Surrogate-model predictions

[surrogate r2SCAN] zincblende gallium(III) phosphide (F4̄3m), Ta hopping between interstitial positions, q = +3: migration barrier = 1.61 eV
[surrogate HSE06] β-carborundum, nearest-neighbor Hᵢ–Ta_{C} pair: complex binding energy (Ta_{C}• + Hᵢ• → (Ta_{C}-Hᵢ)••, positive = bound) = 0.2 eV
[ML-estimated HSE06] rhombohedral LaAlO3 (R-3c), Mo on Al's site next to a vacancy of O (remark: shallow levels aren't counted): (4+/5+) defect level above the top of the valence band = 1.93 eV
[estimated HSE06] cubic dicopper oxide (Pn3̄m), nearest-neighbor Clᵢ–Be_{Cu} pair: complex binding energy (Be_{Cu}• + Clᵢ′ → (Be_{Cu}-Clᵢ)×, positive = bound) = 1.14 eV